Learned estimates of DFT results for possibly hypothetical materials (not first-principles results):

[an ML model of a dielectric-dependent hybrid + SOC] BaxCa1−xHfO3 (x = 0.5)/KxNa1−xNbO3 (x = 0.5) heterojunction, (001) orientation, at the in-plane lattice constant of Ba0.5Pb0.5Zr0.5Ge0.5O3 (remark: this method failed a lab check): hole barrier from the first layer into the second = -0.58 eV
[ML-DFT (r2SCAN)] La3LuZr4O14 (R-3m, No. 166): shear modulus = 92 GPa
[ML-r2SCAN with HSE06 band edges] Ta2O5 (C2/m, No. 12), vacant O site (VO), growth conditions giving the lowest defect formation energy (remark: further charges may be stable): formation energy with Fermi level in mid gap = -0.97 eV
[ML-DFT (r2SCAN)] Rh2Si on GaN(0001): interface energy = 1.77 J/m²